* SrSnAsP (Cc), (010) facet, from the bulk band edges: ML-r2SCAN ionization potential 4.01 eV
* Zn<sub>8</sub>P<sub>5</sub>At (I-4): ML-r2SCAN+rVV10 m<sub>h</sub>* 0.55 m_e
* junction between AlAsP (P fraction 0.75) and ZnSe on GaAs(110): ML-HSE06 with spin–orbit coupling (remark: this method failed a lab check) CBO (second layer − the first layer) 0.05 eV
* CsTbS<sub>2</sub> (R-3m), vanadium-for-terbium substitution, in the growth that favours it most: ML-r2SCAN+rVV10 with HSE06 band edges (remark: further charges may be stable) E<sub>form</sub> (E<sub>F</sub> at midgap) 1.25 eV
* a-As<sub>0.29</sub>Te<sub>0.28</sub>Sn<sub>0.23</sub>Se<sub>0.2</sub>: ML-r2SCAN (remark: a learned potential made the glass) static relative permittivity 29.9
* Ge<sub>4</sub>Bi<sub>4</sub>Se<sub>5</sub>S<sub>5</sub> (Cmcm): ML-r2SCAN+rVV10 formation energy per atom -0.34 eV/atom
* NaUP<sub>3</sub>O<sub>11</sub> (P2<sub>1</sub>/c): ML-r2SCAN K<sub>0</sub> 33.2 GPa
* a-S<sub>0.75</sub>Se<sub>0.19</sub>Si<sub>0.06</sub>: ML-r2SCAN+D3 (remark: a learned potential made the glass) predicted band gap (tail states excluded) 2.32 eV